Predictions of a model fitted to DFT for real and hypothetical materials (not calculations).

compound & theory & remark & result \\
\hline
amorphous germanium aluminum oxide (Al/(Ge+Al) = 0.12) & ML-HSE06 & a learned potential made the glass & estimated gap with tail states 4.78 eV \\
amorphous Ge–Si–As–Te–Se (6 at.% Ge, 15 at.% Si, 27 at.% As, 31 at.% Te and 21 at.% Se) & ML-HSE06 & a learned potential made the glass & estimated E$_{g}$ excluding tail states 1.77 eV \\
amorphous gallium lanthanum strontium oxide (La/(Ga+La+Sr) = 0.17, Sr/(Ga+La+Sr) = 0.03) & ML-r²SCAN & a learned potential made the glass & estimated gap with tail states 3.44 eV \\
amorphous aluminum silicon magnesium oxide (Si/(Al+Si+Mg) = 0.28, Mg/(Al+Si+Mg) = 0.06) & ML-HSE06 & a learned potential made the glass & estimated gap with tail states 5.41 eV \\
amorphous Ge–As–Se (40 at.% Ge, 12 at.% As and 48 at.% Se) & ML-r2SCAN+D3 & a learned potential made the glass & estimated E$_{g}$ excluding tail states 1.45 eV \\
amorphous Sb–Te–Se–S (50 at.% Sb, 24 at.% Te, 7 at.% Se and 19 at.% S) & ML-HSE06 & a learned potential made the glass & estimated E$_{g}$ excluding tail states 1.43 eV \\
amorphous Ga57Y29Sc14 oxynitride with 20% N & ML-r²SCAN & a learned potential made the glass & estimated gap with tail states 2.94 eV \\
amorphous Ge–Te–Se (28 at.% Ge, 54 at.% Te and 18 at.% Se) & ML-r2SCAN+D3 & a learned potential made the glass & estimated E$_{g}$ excluding tail states 1.04 eV \\
amorphous silicon magnesium titanium oxide (Mg/(Si+Mg+Ti) = 0.05, Ti/(Si+Mg+Ti) = 0.03) & ML-HSE06 & a learned potential made the glass & estimated gap with tail states 5.10 eV \\
amorphous Ga–Ge–Se–S (27 at.% Ga, 19 at.% Ge, 27 at.% Se and 27 at.% S) & ML-HSE06 & a learned potential made the glass & estimated E$_{g}$ excluding tail states 2.42 eV \\
amorphous Ge–As–Te (29 at.% Ge, 16 at.% As and 55 at.% Te) & ML-r2SCAN+D3 & a learned potential made the glass & estimated E$_{g}$ excluding tail states 0.97 eV \\
amorphous Ge–Si–Te–Se (8 at.% Ge, 5 at.% Si, 77 at.% Te and 10 at.% Se) & ML-r2SCAN+D3 & a learned potential made the glass & estimated E$_{g}$ excluding tail states 1.01 eV \\